Machine-learning estimates, not calculations

Compound & Functional & Remark & Result \\
\hline
hexagonal ZrB$_{2}$(11$\bar{2}$0) deposited on cubic LiZn(111) & ML-estimated r²SCAN+rVV10 & - & separation work 2.7 J m-2 \\
orthorhombic LaScO$_{3}$(001) deposited on orthorhombic LaLuO$_{3}$(001) & ML-estimated r²SCAN+rVV10 & - & separation work 3.1 J m-2 \\
cubic RbCl(100) deposited on tetragonal Ba$_{4}$As$_{2}$O(001) & ML-estimated r²SCAN+rVV10 & - & separation work 0.3 J m-2 \\
cubic Laves phase YRh$_{2}$(110) deposited on TaN(10$\bar{1}$1) (P$\bar{6}$2m) & ML-estimated r²SCAN+rVV10 & - & separation work 3.4 J m-2 \\
α-W(111) deposited on delafossite PtCoO$_{2}$(0001) & ML-estimated r²SCAN+rVV10 & - & separation work 6.5 J m-2 \\
MgF$_{2}$(101) with an Au(111) overlayer & ML-estimated r²SCAN+rVV10 & this method failed a lab check: a work of adhesion's change between two substrates & ideal work of separation (W$_{sep}$) 0.5 J m-2 \\
orthorhombic PtSi(011) deposited on B2 NdHg(110) & ML-estimated r²SCAN+rVV10 & - & separation work 2.4 J m-2 \\
hexagonal NbN(10$\bar{1}$0) deposited on trigonal SrZn$_{2}$As$_{2}$(0001) & ML-estimated r²SCAN+rVV10 & this method failed a lab check: work of separation & separation work 0.8 J m-2 \\
monoclinic Ba$_{2}$TiO$_{4}$(001) deposited on trigonal La$_{2}$O$_{2}$S(01$\bar{1}$1) & ML-estimated r²SCAN+rVV10 & - & separation work 0.8 J m-2 \\
cubic Laves phase LuIr$_{2}$(100) deposited on tetragonal Hf$_{3}$Te$_{2}$(001) & ML-estimated r²SCAN+rVV10 & - & separation work 1.6 J m-2 \\
cubic MgAg(100) deposited on hexagonal LiO(10$\bar{1}$2) & ML-estimated r²SCAN+rVV10 & this method failed a lab check: work of separation & separation work 5 J m-2 \\
P63/mcm Hf5Ge3(10-10) on Pnma Ir2Si(001) & ML-estimated r²SCAN+rVV10 & - & separation work 4.8 J m-2 \\
tetragonal Mo$_{2}$N(101) deposited on cubic Xe(110) & ML-estimated r²SCAN+rVV10 & this method failed a lab check: work of separation & separation work 0.3 J m-2 \\
face-centered cubic Ag(111) deposited on orthorhombic HfTe$_{5}$(010) & ML-estimated r²SCAN+rVV10 & - & separation work 0.7 J m-2 \\
CsCl-type PrMg(110) deposited on cubic Cu$_{3}$TaSe$_{4}$(100) & ML-estimated r²SCAN+rVV10 & this method failed a lab check: work of separation & separation work 1.6 J m-2 \\
tetragonal CuAl$_{2}$(211) deposited on hexagonal close-packed Os(0001) & ML-estimated r²SCAN+rVV10 & - & separation work 4.4 J m-2 \\
tetragonal PdS(110) deposited on cubic RuSi(110) & ML-estimated r²SCAN+rVV10 & - & separation work 2.1 J m-2 \\
tetragonal Co$_{2}$B(211) deposited on t-ZrO$_{2}$(001) & ML-estimated r²SCAN+rVV10 & this method failed a lab check: work of separation & separation work 1.4 J m-2 \\
orthorhombic bismuth sulfide (100) on a cubic rubidium hexachloroplatinate (110) substrate & ML-estimated r²SCAN+rVV10 & - & separation work 0.2 J m-2 \\
hexagonal TaSi$_{2}$(10$\bar{1}$0) deposited on tetragonal TiAl(110) & ML-estimated r²SCAN+rVV10 & - & separation work 3.4 J m-2 \\
Pm-3m Ti3AlC(100) on P-3m1 HfTe2(0001) & ML-estimated r²SCAN+rVV10 & - & separation work 1 J m-2 \\
Pm-3m PaIr3(110) on R-3m MoB2(10-14) & ML-estimated r²SCAN+rVV10 & - & separation work 4.1 J m-2 \\
hexagonal Co(0001) deposited on cubic YPt$_{3}$(100) & ML-estimated r²SCAN+rVV10 & - & separation work 3.9 J m-2 \\
α-Ga(111) deposited on hexagonal Ru(10$\bar{1}$1) & ML-estimated r²SCAN+rVV10 & - & separation work 4 J m-2 \\